Estimates for ideal, clean interfaces

Crystal, Theory, Remark, Interface separation energy [J m-2]
hexagonal Mg (0001) grown on stannite-type Cu2CdSnTe4 (101), ML-estimated r2SCAN+rVV10, this method failed a lab check: work of separation, 1.07